The (110) surface of Cu2VSiO4 (space group I-42m) was studied in ML-r2SCAN, where its surface formation energy equals 0.83 J/m^2.
Within ML-PBEsol, the (114) facet of Zr$_{8}$SiB$_{4}$W (space group #71) is found to have a surface formation energy of 2.24 J/m^2.